Surrogate-model predictions

When a nearest-neighbor Vac_Mo–Hf_Mo pair in 2H-MoS2 is calculated with surrogate HSE06, the binding energy Eb (positive = bound) for Hf_Mo′ + Vac_Mo′ → (Hf_Mo-Vac_Mo)′′ is 0.84 eV.
We ran surrogate HSE06 on a nearest-neighbor C_i–N_O pair in zinc oxide (ZnO) and found that its binding energy Eb (positive = bound) for N_O^× + C_i^•• → (N_O-C_i)^•• is 1.71 eV.
We ran ML-HSE06 on a nearest-neighbor P_Si–Li_Ge pair in zinc-blende SiGe (an ordered alloy) and found that its binding energy Eb (positive = bound) for Li_Ge′′ + P_Si^• → (Li_Ge-P_Si)′ is 1.35 eV.
We ran estimated HSE06 on a nearest-neighbor N_i–C_i pair in α-quartz SiO2 and found that its binding energy Eb (positive = bound) for C_i^× + N_i′ → (C_i-N_i)′ is 2.17 eV.